Calculated results with some random noise added

| Compound | Space group | System | Theory | Remark | Result |
|---|---|---|---|---|---|
| wurtzite BeO | - | interstitial In diffusion, charge state +1 | approximate HSE06 hybrid DFT | - | three-dimensional migration energy 2.03 eV |
| Ag | - | interstitial N diffusion | approximate r2SCAN meta-GGA | - | three-dimensional migration energy 0.48 eV |
| AlAs | F-43m | Br migration by the interstitial mechanism, zinc-blende, charge -1 | approximate r2SCAN meta-GGA | - | three-dimensional migration energy 0.75 eV |
| rutile TiO2 | - | interstitial Br diffusion, charge state +1 | approximate HSE06 hybrid DFT | - | three-dimensional migration energy 0.97 eV |
| bixbyite In2O3 | - | V_In-mediated Si_In diffusion, charge state -2 | approximate r2SCAN meta-GGA | - | three-dimensional migration energy 1.96 eV |
| BN | F-43m | Ca migration by the vacancy mechanism, zinc-blende, on B's site, paired with a vacancy of B, charge -4 | approximate r2SCAN meta-GGA | - | three-dimensional migration energy 4.15 eV |
| GaN | - | interstitial Mo diffusion, charge state +2, unpaired electrons: 2 | approximate r2SCAN meta-GGA | - | barrier to migration along the (0 0 1) plane 1.12 eV |
| bulk 2H-WSe2 | - | interstitial Cu diffusion, charge state +1 | approximate r2SCAN meta-GGA | - | barrier to migration along the (0 0 1) plane 1.1 eV |
| rhombohedral YOF | - | interstitial Ni diffusion, charge state 0 | approximate HSE06 hybrid DFT | - | barrier to migration along the (0 0 1) plane 0.88 eV |
| ordered crystalline InGaZnO4 | - | interstitial Na diffusion, charge state +1 | approximate r2SCAN meta-GGA | - | energy barrier for migration along [0 1 0] 0.96 eV |
| CdTe | - | interstitial W diffusion, charge state +1, unpaired electrons: 3 | approximate r2SCAN meta-GGA | The search reached its limit of time before it had tried every likely hop, so a lower path is likelier than usual; If the spin changes on the way, to 5 unpaired electrons, the barrier in r2SCAN could be as low as 0.75 eV | three-dimensional migration energy 1.04 eV |
| MgO | - | interstitial C diffusion, charge state 0, unpaired electrons: 2 | approximate HSE06 hybrid DFT | - | three-dimensional migration energy 3.04 eV |
| rhombohedral LiTaO3 | - | interstitial Co diffusion, charge state +3 | approximate r2SCAN meta-GGA | At the highest saddle the closed shell isn't the lowest electronic state; If the spin changes on the way, to 2 unpaired electrons, the barrier in r2SCAN could be as low as 1.93 eV; If the spin changes on the way, to 2 unpaired electrons, the barrier in HSE06 could be as low as 1.76 eV; If the spin changes on the way, to 4 unpaired electrons, the barrier in r2SCAN in the smaller cell could be as low as 2.35 eV | three-dimensional migration energy 2.91 eV |
| bixbyite Y2O3 | - | interstitial Si diffusion, charge state 0 | approximate HSE06 hybrid DFT | - | three-dimensional migration energy 1.77 eV |
| monoclinic ZrO2 | - | V_Zr-mediated In_Zr diffusion, charge state -5 | approximate r2SCAN meta-GGA | The guest and the vacancy have formal charges of one sign, so they may repel, and be kept together only by the definition | energy barrier for migration along [0 0 1] 1.82 eV |
| Ni | - | vacancy-mediated vanadium diffusion on the Ni sublattice | approximate r2SCAN meta-GGA | - | three-dimensional migration energy 1.47 eV |